Estimated by a model fitted to DFT

estimated HSE06 hybrid DFT gives B on Ga's site next to Cd on Ga's site in beta-Ga2O3 (C2/m) (remark: shallow levels aren't counted) a (+/0) charge transition level above the VBM of 0.65 eV.
ML-estimated HSE06 hybrid DFT predicts that the (Sr_Hf + Mo_Hf) complex in monoclinic HfO2 (P2_1/c, no. 14) (remark: shallow levels aren't counted) has a (2+/0) charge transition level above the VBM of 0.72 eV.
ML-estimated HSE06 hybrid DFT gives the (Si_Zn + As_O) complex in wurtzite ZnO (P6_3mc, no. 186) (remark: shallow levels aren't counted) a (2+/+) charge transition level above the VBM of 0.45 eV.
ML-predicted HSE06 hybrid DFT gives the (N_O + Ga_O) complex in rutile TiO2 a binding energy of the complex for (Ga_O–N_O)^{2-} from Ga_O^{-} + N_O^{-} (positive = bound) of 0.26 eV.
surrogate HSE06 hybrid DFT gives interstitial Zr diffusion in wurtzite GaN (P6_3mc, no. 186) (2+ charge state) a migration barrier of 1.97 eV.
ML-estimated HSE06 hybrid DFT predicts that the (Cu_i + O_Si) complex in 4H-SiC (P6_3mc, no. 186) has a binding energy of the complex for (O_Si–Cu_i)^{+} from O_Si^{0} + Cu_i^{+} (positive = bound) of 1.5 eV.
surrogate HSE06 hybrid DFT gives the (N_i + Ni_Si) complex in c-Si (remark: shallow levels aren't counted) a (+/0) charge transition level above the VBM of 0.36 eV.
ML-r2SCAN meta-GGA predicts that interstitial K diffusion in hexagonal BN (P6_3/mmc, no. 194) (1+ charge state) has a migration barrier of 0.28 eV.
surrogate HSE06 hybrid DFT gives Al on Zr's site next to Na on Hf's site in HfZrO4 (Pc) (an ordered alloy) a binding energy of the complex for (Al_Zr–Na_Hf)^{4-} from Al_Zr^{-} + Na_Hf^{3-} (positive = bound) of -0.12 eV.
ML-estimated HSE06 hybrid DFT gives C on O's site next to a vacancy of Zr in monoclinic ZrO2 (P21/c) (remark: shallow levels aren't counted) a (2-/6-) charge transition level above the VBM of 4.26 eV.
estimated HSE06 hybrid DFT gives Sn on Al's site next to Zn on Al's site in wurtzite AlN (P63mc) a binding energy of the complex for (Sn_Al–Zn_Al)^{0} from Sn_Al^{+} + Zn_Al^{-} (positive = bound) of 0.59 eV.
estimated HSE06 hybrid DFT gives the (Zn_Al + B_Al) complex in sapphire (Al2O3) (remark: shallow levels aren't counted) a (0/-) charge transition level above the VBM of 1.46 eV.